Estimates for ideal, clean interfaces

1. Ccce AuSn4 (010) on F-43m InSb (100): ML-r2SCAN+rVV10 (remark: this method failed a lab check: work of separation) work of separation 1.09 J/m²
2. Pnma TiSi (001) on Pmn21 Cu3AsS4 (010): ML-r2SCAN+rVV10 (remark: this method failed a lab check: work of separation) work of separation 2.18 J/m²
3. Pnma PdSi (011) on Fm-3m Ir (100): ML-r2SCAN+rVV10 work of separation 4.48 J/m²
4. P4/nmm Bi2OS2 (001) on F-43m AlP (110): ML-r2SCAN+rVV10 work of separation 0.78 J/m²
5. I4/mmm Bi2O2Se (103) on Pm-3m TlBr (110): ML-r2SCAN+rVV10 work of separation 0.47 J/m²
6. Fm-3m CoSi2 (111) on I4/mcm Cr5B3 (112): ML-r2SCAN+rVV10 work of separation 5.05 J/m²
7. Pnma FeB (001) on Pnma SrNbO3 (010): ML-r2SCAN+rVV10 work of separation 2.87 J/m²
8. I4/m Nb5Se4 (100) on P63/mmc Tc (0001): ML-r2SCAN+rVV10 work of separation 1.69 J/m²
9. R-3m HgIn (10-14) on C2/m Gd3BiO3 (001): ML-r2SCAN+rVV10 (remark: this method failed a lab check: work of separation) work of separation 0.91 J/m²
10. Imm2 Cu2GeTe3(010) on I-42d SiO2(110): ML-r2SCAN+rVV10 (remark: this method failed a lab check: work of separation) work of separation 0.53 J/m²
11. Cmcm AgCuS (010) on Fm-3m CdF2 (110): ML-r2SCAN+rVV10 work of separation 0.63 J/m²
12. Fm-3m Ir (111) on P2/c GdTaO4 (010): ML-r2SCAN+rVV10 (remark: this method failed a lab check: work of separation) work of separation 1.04 J/m²
13. P-6m2 MoC(10-10) on R-3m MgB9N(0001): ML-r2SCAN+rVV10 (remark: this method failed a lab check: work of separation) work of separation 4.6 J/m²
14. I4/mcm Hf2Ge (101) on R32 Ni3S2 (10-11): ML-r2SCAN+rVV10 work of separation 2.78 J/m²
15. P-31c Ti6O (0001) on P6/mmm YCo5 (11-21): ML-r2SCAN+rVV10 work of separation 4.53 J/m²
16. Pm-3m NbIr3 (100) on I4/mmm Ba3In2O6 (001): ML-r2SCAN+rVV10 (remark: this method failed a lab check: work of separation) work of separation 2.06 J/m²